Surrogate-model predictions

zinc-blende InP, F_i interstitial beside substitutional indium on the phosphorus sublattice by ML-HSE06 → binding energy (positive if they attract) (In_P(+1) + F_i(+1) → In_P–F_i(+2)) 0.76 eV
4H-carborundum, pair made of a vanadium substitutional on Si and an I substitutional on Si by ML-predicted HSE06 (remark: shallow levels aren't counted) → transition level ε(+3/+2) measured from the VBM 0.6 eV